Machine-learning estimates, not calculations

wurtzite GaN, B substituting for Ga next to a B atom occupying a Ga site
functional: estimated HSE06
binding energy (positive if they attract) (Fermi level at the conduction band's bottom): -0.05 eV